{"compound": "La8Au2S3N4O6", "space_group": "Amm2", "method": "ML-DFT-r2SCAN", "high-frequency dielectric constant": 6.6}
{"compound": "Li2CuVO4 (lithium copper vanadium oxide)", "space_group": "I-42m, #121", "method": "ML-DFT-HSE06", "high-frequency dielectric constant": 4.2}
{"compound": "In6Mo2SeS3I8", "space_group": "Cmcm", "method": "ML-DFT-r2SCAN", "r2SCAN-calculated ε_inf": 7.6}
{"compound": "Ba2GeAs2", "space_group": "P21/c, #14", "method": "ML-r2SCAN and r2SCAN+rVV10", "high-frequency dielectric constant": 10}
{"compound": "RbK2TbP2O8", "space_group": "P-3m1", "method": "ML-DFT-r2SCAN", "high-frequency dielectric constant": 2.6}
{"compound": "Dy2Be2GeO7", "space_group": "P-421m", "method": "ML-DFT-r2SCAN", "high-frequency dielectric constant": 3.5}
{"compound": "CaCd2Se3", "space_group": "P21/c", "method": "ML-DFT-HSE06", "high-frequency dielectric constant": 6.2}
{"compound": "InFe2CuS4 (indium iron copper sulfide)", "space_group": "P1, #1", "method": "ML-r2SCAN and HSE06", "high-frequency dielectric constant": 7.3}